VPd₂/diamond(111) Schottky contact | ML-r2SCAN meta-GGA | energy per unit interface area: 3.40 J/m²
ZrGa₂/4H-SiC(0001̄) Schottky contact | ML-r2SCAN meta-GGA | energy per unit interface area: 1.88 J/m²